# Values estimated by a neural network for real and hypothetical materials (not calculations)

ML-r²SCAN run on Fr2RbNa9Li6Cl18 (P6_3/m, No. 176) finished: electron effective mass = 0.45 mₑ
ML-r²SCAN run on KCO2N5 (C2/c, No. 15) finished: electron effective mass = 13.7 mₑ